# A fitted model's guesses (not simulated directly)

Compound & Symmetry & Theory & Result \\
\hline
BaSr3Te4 & Pm-3m & ML-r²SCAN and r²SCAN+rVV10 & electronic dielectric constant 5.39 \\
Cd2 In2 Te8 Zn3 & No. 8 & ML-HSE06 & electronic dielectric constant 7.81 \\
Ca3 Se4 Sr1 & No. 123 & ML-HSE06 & electronic dielectric constant 4.89 \\
LaScTeO6 & P-31c & ML-r2SCAN & electronic dielectric constant 3.76 \\
Y2MgSrO6 & P21/c & ML-HSE06 & electronic dielectric constant 3.61 \\
Ca2 Cl1 Fe1 O3 & No. 129 & ML-HSE06 & electronic dielectric constant 3.91 \\
KLiMoO4 & Cc & ML-HSE06 & electronic dielectric constant 2.46 \\
Au2 Cs3 O4 & No. 5 & ML-r²SCAN and r²SCAN+rVV10 & electronic dielectric constant 4.23 \\
Li3IrO3 & R-3 & ML-r2SCAN & ε$_{elec}$ from r2SCAN 5.13 \\
Ca2 Mg1 Sb2 & No. 72 & ML-r²SCAN and r²SCAN+rVV10 & electronic dielectric constant 9.2 \\
Cu1 O5 Sc3 & No. 194 & ML-r2SCAN & electronic dielectric constant 4.84 \\
F3 O1 Sb1 & No. 9 & ML-r2SCAN & electronic dielectric constant 2.48 \\
Mn4 O15 Pb2 Te3 & No. 3 & ML-HSE06 & electronic dielectric constant 4.66 \\
BaAlF5 & P21 & ML-HSE06 & electronic dielectric constant 2.15 \\
K3 Na1 O6 Te2 & No. 147 & ML-HSE06 & electronic dielectric constant 2.72 \\
Cs1 Er1 S4 Si1 & No. 19 & ML-HSE06 & electronic dielectric constant 4.15 \\
Mg1 Se4 Zn3 & No. 121 & ML-r2SCAN & ε$_{elec}$ from r2SCAN 5.75 \\
Cs1 Nb1 O14 Sc2 Se2 Zn2 & No. 146 & ML-r2SCAN & electronic dielectric constant 3.79 \\
Bi2 S1 Se2 & No. 62 & ML-HSE06 & electronic dielectric constant 13.4 \\
Ba3Al2TeO9 & P63mc & ML-r²SCAN+U and HSE06 & electronic dielectric constant 3.50 \\
Mn1 O3 & No. 2 & ML-HSE06 & electronic dielectric constant 5.10 \\
Ag1 Mg1 Sc1 Se3 & No. 63 & ML-r2SCAN & ε$_{elec}$ from r2SCAN 8.7 \\
Rb2PdCl4 & P4/mmm & ML-r²SCAN and r²SCAN+rVV10 & electronic dielectric constant 2.66 \\
La2ZrO5 & Pnma & ML-r2SCAN & electronic dielectric constant 4.36 \\